Read every value below as a machine-learned estimate of what the stated method would give, not as a calculation or measurement. Some random noise has been added.

For an overlayer of Bi(0001) on VC(001) with fluorine at an areal density of 2.9 nm^-2 at the buried interface (remark: this method has passed no lab check, and failed one on pairs that react), ML-predicted r2SCAN+rVV10 gives the separation energy per unit area (after relaxation, impurity kept on the side that minimizes the energy) as 0.6 J m-2.
What does ML-predicted r²SCAN give for the segregation energy (minimum dopant energy over interface sites minus its energy within the semiconductor) of gallium on the Si sublattice at the junction of Ta2AlC (MAX phase) and Si(111) (remark: an idealized interface)? about -1.23 eV.
In the case of the Mg-Au pair (Mg_In–Auᵢ) in cubic indium sesquioxide, the binding energy E_b (positive = bound) for neutral defects from ML-predicted HSE06 is 1.7 eV.
The ML-predicted HSE06 result for the binding energy (> 0 is attractive) for neutral pair from neutral constituents of C on S's site next to vanadium on Zn's site in zinc-blende ZnS (F-43m) is 5.0 eV.
If ML-predicted HSE06 is used for V(O)–B(Ce) in ceria (CeO2) (Fm-3m, no. 225), the resulting binding energy (positive if they attract) (between neutral defects) is about 0.7 eV.
What does ML-predicted HSE06 give for the binding energy (positive if they attract) (between neutral defects) of the Al interstitial complexed with the Cu interstitial (Al(i)–Cu(i)) in hexagonal boron nitride? 2.5 eV.
Within the ML-predicted HSE06 approximation, the binding energy of the complex (energy released on pairing) for neutral defects for the Mg–Na complex (Mg_{Ge}–Na_{i}) in Ge takes the value 1.90 eV.
The relaxed adhesion energy (work per area to split the interface, minimized over which surface keeps the impurity) for Au(001) on RuSi(110) with 8.4e14 atoms/cm² of sulfur between them (remark: this method has passed no lab check, and failed one on pairs that react), according to ML-predicted r2SCAN+rVV10, is 0.8 J m-2.
If ML-predicted HSE06 is used for the (Ta_Si–Ag_Si) defect complex in zinc-blende Si0.5Ge0.5 (ordered alloy), the resulting binding energy of the complex (energy released on pairing) for neutral pair from neutral constituents is 1.3 eV.
